A fitted model's guesses for real and hypothetical materials (not calculations):

With ML-r2SCAN, we obtain for Ti3ZnGaCu2 in No. 10 an elastic constant (C12) of 100 GPa.
With ML-r2SCAN+rVV10, we obtain for Hf8Co2Hg7MoAs16 in No. 99 a magnetic moment of 0.001 μB/atom.